Surrogate-model predictions

* cubic CoGa(111) on a rhombohedral RbSmO2(0001) substrate: ML-predicted r2SCAN+rVV10 (remark: this method failed a lab check: work of separation) work of separation 0.55 J/m2
* Ru(0001) in contact with WO2(111): ML-predicted r2SCAN+rVV10 (remark: this method has passed no lab check, and failed one on pairs that react) work of separation 2.82 J/m2
* orthorhombic Mo2C(101) on a trigonal PtS2(0001) substrate: ML-predicted r2SCAN+rVV10 (remark: this method failed a lab check: work of separation) work of separation 2.1 J/m2
* rock-salt NaH(100) on a cubic Li2AgSb(100) substrate: ML-predicted r2SCAN+rVV10 work of separation 0.74 J/m2